The numbers that follow are not calculations or measurements: all are machine-learned estimates of what the specified method would give. Some random noise has been added.

The estimated r²SCAN data give the segregation energy (energy change on moving the dopant from inside the semiconductor to its most stable interface site) for one Cl atom in an interstitial position located at the Ge(111)/BaSi boundary (remark: an idealized interface) as about -4.9 eV.
What does estimated HSE06 give for the association energy (positive if bound) for neutral defects of an interstitial Zr atom paired with an interstitial Cu atom in sinoite (Si2N2O)? 1.0 eV.
The entry for a defect pair of substitutional niobium and substitutional oxygen (Nb_Ge–O_Ge) in Ge records the estimated HSE06 E_bind for neutral pair from neutral constituents (> 0 is attractive) as 2.8 eV.
For the segregation energy (best interface site versus semiconductor bulk, negative values favour pile-up) for one Mo atom in an interstitial position sitting between the Rh2Ge (Co2Si type) film and the SiGe(001) surface (remark: an idealized interface), the estimated r²SCAN value is -1.72 eV.
The estimated HSE06 result for the association energy (positive = bound) for neutral pair from neutral constituents of the Ag_Si–B_Si pair in Si is 0.49 eV.
For the interstitial detachment energy (cost of moving the added interstitial far from the cluster, all species neutral) of a cluster of two Te substituted next to a vacancy in Si with the Mn_i defect attached, estimated HSE06 yields 2.06 eV.
Next is interstitial Li next to interstitial Na in beta-Si3N4 (P63/m), where estimated HSE06 puts the binding energy (positive if they attract) (between neutral defects) at 1.4 eV.
For a system consisting of the complex formed by an oxygen vacancy defect and an indium substitutional on titanium (VO–InTi) in rutile titanium(IV) oxide (P42/mnm), the estimated HSE06 binding energy of the complex for neutral pair from neutral constituents (positive = bound) is about 2.74 eV.
Estimated r²SCAN | the P_Si substitutional defect at the SiGe(110) face beneath a layer of LaGe (remark: an idealized interface) | segregation energy | -1.3 eV
Applied to a single BSV defect in α-germanium, estimated HSE06 gives the cluster binding energy (isolated neutral vacancy and dopants minus the neutral cluster) as about 2.2 eV.
For Co(0001) on MgWO4(010) with 7.3 Cl atoms per square nanometre between them (remark: not checked against measurements), the relaxed separation work expected from estimated r²SCAN is 0.1 J m⁻².
Density functional theory with estimated r²SCAN puts the best-site segregation energy for an extra B atom between lattice sites placed at the HfN (rock salt)-on-Si(110) interface (remark: an idealized interface) at -3.7 eV.
Within the estimated HSE06 approximation, the binding energy (positive if they attract) (between neutral defects) for the carbon-aluminum pair (C_Ge–Al_Ge) in α-Ge takes the value about 0.73 eV.
